Estimates, from a fitted model

For each compound: ML-estimated E_g [electron volts]; ML-estimated formation enthalpy [eV/atom]
Zr<sub>0.01</sub>Pb<sub>0.99</sub>Se, 0.23, -0.51
YZn<sub>0.94</sub>Ni<sub>0.06</sub>AsO, 1.62, -2.00
cubic Cs<sub>2</sub>AgBiI<sub>3.1</sub>Br<sub>2.9</sub> (Fm-3m, #225), 2.03, -1.11
Zn$_{2}$CrMoO$_{7}$ (zinc chromium molybdenum oxide), 2.85, -1.98
Pr<sub>0.1</sub>Ru<sub>0.9</sub>S<sub>1.92</sub>, 1.06, -0.74
AlP<sub>0.75</sub>N<sub>0.25</sub>, 1.96, -0.85
HoLa<sub>4</sub>SbS<sub>9</sub>, 1.99, -2.04
Sr<sub>0.6</sub>Ba<sub>0.4</sub>La<sub>2</sub>Se<sub>4</sub>, 2.12, -2.29
AgAl<sub>2</sub>RbTe<sub>4</sub>, 1.84, -0.70
Fe(OCS)2, 2.77, -0.64
cubic K<sub>0.03</sub>Rb<sub>2.97</sub>Sb (Fm-3m, #225), 1.03, -0.48
Bi<sub>4</sub>In<sub>2</sub>Se<sub>9</sub>, 0.71, -0.41
LiLa2NbO6, 4.02, -3.34
Cs<sub>2</sub>SiH<sub>6</sub>, 3.78, -0.24
As<sub>0.97</sub>P<sub>0.03</sub>O, 3.27, -1.09
WDy<sub>2</sub>O<sub>6</sub>, 3.82, -3.27